Estimated by a model fitted to DFT

At the ML-r²SCAN+rVV10 level, Fm-3m NaCl(110) on I4/mmm Sr2ZnN2(001) shows a work of separation of 0.48 J/m². At the ML-r²SCAN+rVV10 level, NdCd(110) [Pm-3m] covered by Fe<sub>3</sub>Al<sub>2</sub>Si<sub>4</sub>(021) [Cmcm] shows a work of separation of 2.64 J/m². At the ML-r²SCAN+rVV10 level, GeAsSe(001) [Pnna] covered by V<sub>3</sub>Sb(110) [Pm-3n] (remark: this method failed a lab check: work of separation) shows a work of separation of 3.52 J/m². At the ML-r²SCAN+rVV10 level, FeP<sub>2</sub>(010) [Pnnm] covered by Hf(0001) [P6<sub>3</sub>/mmc] (remark: this method failed a lab check: work of separation) shows a work of separation of 4.09 J/m². According to ML-r²SCAN+rVV10, La<sub>2</sub>BiO<sub>2</sub>(101) [I4/mmm] covered by Al(111) [Fm-3m] has a work of separation of 1.26 J/m². According to ML-r²SCAN+rVV10, R32 Ni3Se2(01-12) on Fm-3m YB12(110) has a work of separation of 1.79 J/m². According to ML-r²SCAN+rVV10, Im-3m W(100) on Fm-3m NaCl(100) (remark: this method failed a lab check: work of separation) has a work of separation of 0.47 J/m². At the ML-r²SCAN+rVV10 level, Fm-3m RbF(100) on Pnma NaMgF3(101) shows a work of separation of 1.12 J/m². At the ML-r²SCAN+rVV10 level, P-4m2 CdZnTe2(112) [zincblende (110)] on R-3m NaRhO2(10-14) shows a work of separation of 0.98 J/m². At the ML-r²SCAN+rVV10 level, SiO<sub>2</sub>(101) [I-42d] covered by BaMg<sub>2</sub>Sb<sub>2</sub>(10-11) [P-3m1] shows a work of separation of 1.58 J/m². At the ML-r²SCAN+rVV10 level, GeSb<sub>2</sub>Te<sub>4</sub>(0001) [R-3m] covered by TiSi(001) [Pnma] (remark: this method failed a lab check: work of separation) shows a work of separation of 0.89 J/m². At the ML-r²SCAN+rVV10 level, P63/mmc Re(10-10) on R-3c Ni3C(01-12) shows a work of separation of 5.33 J/m². At the ML-r²SCAN+rVV10 level, Cmcm TiSi2(001) on P2/c GdTaO4(11-1) (remark: this method failed a lab check: work of separation) shows a work of separation of 1.02 J/m². At the ML-r²SCAN+rVV10 level, WN(10-12) [P-6m2] covered by W(110) [Im-3m] shows a work of separation of 5.29 J/m². According to ML-r²SCAN+rVV10, CdSe(10-10) [P6<sub>3</sub>mc] covered by TiRu(110) [Pm-3m] (remark: this method failed a lab check: work of separation) has a work of separation of 1.87 J/m². At the ML-r²SCAN+rVV10 level, Ru(0001) on a Si-ended Mo<sub>5</sub>Si<sub>3</sub>(110) (W5Si3 type) substrate (remark: this method has passed no lab check, and failed one on pairs that react) shows a work of separation of 4.43 J/m². At the ML-r²SCAN+rVV10 level, LuMg(100) [Pm-3m] covered by YSi(001) [Cmcm] shows a work of separation of 2.06 J/m². At the ML-r²SCAN+rVV10 level, HoTe(100) [Fm-3m] covered by RhSi(100) [P2<sub>1</sub>3] shows a work of separation of 1.82 J/m². According to ML-r²SCAN+rVV10, CeO<sub>2</sub>(110) [Fm-3m] covered by SrRuO<sub>3</sub>(010) [Pnma] (remark: this method failed a lab check: work of separation) has a work of separation of 1.73 J/m². According to ML-r²SCAN+rVV10, AgInO<sub>2</sub>(11-20) [R-3m] covered by IrO<sub>2</sub>(100) [P4<sub>2</sub>/mnm] (remark: this method failed a lab check: work of separation) has a work of separation of 1.79 J/m². At the ML-r²SCAN+rVV10 level, Zn(0001) on a MgSiN<sub>2</sub>(100) (β-NaFeO2 type) substrate (remark: this method failed its lab check) shows a work of separation of 1.4 J/m². At the ML-r²SCAN+rVV10 level, Pa-3 MgTe2(100) on C2/c LaNbO4(110) shows a work of separation of 0.44 J/m². According to ML-r²SCAN+rVV10, LiF(100) [Fm-3m] covered by Ag<sub>2</sub>SO<sub>4</sub>(111) [Fddd] has a work of separation of 0.4 J/m². At the ML-r²SCAN+rVV10 level, Nb(110) on a SrF<sub>2</sub>(111) (fluorite type) substrate (remark: this method failed a lab check: a work of adhesion's change between two substrates) shows a work of separation of 0.59 J/m². At the ML-r²SCAN+rVV10 level, Ga<sub>4</sub>GeO<sub>8</sub>(20-1) [C2/m] covered by V(100) [Im-3m] (remark: this method failed a lab check: work of separation) shows a work of separation of 1.48 J/m². According to ML-r²SCAN+rVV10, Pm-3m MgPd(110) on I-42d AgGaSe2(101) (remark: this method failed a lab check: work of separation) has a work of separation of 1.29 J/m². At the ML-r²SCAN+rVV10 level, Be(0001) on a V<sub>2</sub>C(110) (ζ-Fe2N type) substrate (remark: this method has passed no lab check, and failed one on pairs that react) shows a work of separation of 3.69 J/m². At the ML-r²SCAN+rVV10 level, MgF<sub>2</sub>(100) [P4<sub>2</sub>/mnm] covered by LaCu<sub>2</sub>(10-10) [P6/mmm] (remark: this method failed a lab check: work of separation) shows a work of separation of 0.53 J/m². At the ML-r²SCAN+rVV10 level, Al(110) [Fm-3m] covered by NbRh<sub>3</sub>(100) [Pm-3m] shows a work of separation of 5.28 J/m². According to ML-r²SCAN+rVV10, Ca<sub>4</sub>Bi<sub>2</sub>O(001) [I4/mmm] covered by RbLuS<sub>2</sub>(0001) [R-3m] has a work of separation of 0.17 J/m². According to ML-r²SCAN+rVV10, Nb<sub>5</sub>B<sub>6</sub>(010) [Cmmm] covered by Hf<sub>2</sub>Si(101) [I4/mcm] has a work of separation of 4.34 J/m². According to ML-r²SCAN+rVV10, LaPt<sub>2</sub>(111) [Fd-3m] covered by SrAg<sub>5</sub>(11-21) [P6/mmm] has a work of separation of 2.01 J/m².